Estimates only: a machine-learned model predicted what each named method would give, and no value below is a calculation or measurement. Some random noise has been added.

Next is S occupying one Ge site at the plane of contact between TiPt₃ and Ge(001) (remark: an idealized interface), where estimated r2SCAN puts the dopant segregation energy (positive if the dopant prefers the semiconductor interior to every interface site) at -1.2 eV.
The interface segregation energy (referenced to the dopant inside the semiconductor, negative if the best interface site attracts it) obtained with estimated r2SCAN for the Cl interstitial in the interfacial region of Pb (fcc)/Si(111) (remark: an idealized interface) is -4.49 eV.
The segregation energy (minimum dopant energy over interface sites minus its energy within the semiconductor) for substitutional Mg on the Si site at the ReSi/Si(111) interface (remark: an idealized interface), according to estimated r2SCAN, is -3.2 eV.
In this work, the bulk-to-interface transfer energy (dopant energy at the best interface site minus that in the semiconductor) for one Pt atom in an interstitial position in the interfacial region of PtSn/Si(111) (remark: an idealized interface) at the estimated r2SCAN level is -1.9 eV.
The value we adopt for the estimated r2SCAN interfacial segregation energy (energy at the preferred interface site, taking the semiconductor interior as zero) of a single C atom replacing Si at the Pt₂Si/SiGe(110) interface (remark: an idealized interface) is about 0.71 eV.
For N at a site normally held by Si at the boundary between Si(110) and a film of Ti (remark: an idealized interface), estimated r2SCAN gives the segregation energy as -3.06 eV.
For an interstitial S atom at the interface of W on SiGe(001) (remark: an idealized interface), the estimated r2SCAN dopant segregation energy (positive if the dopant prefers the semiconductor interior to every interface site) is -1.2 eV.
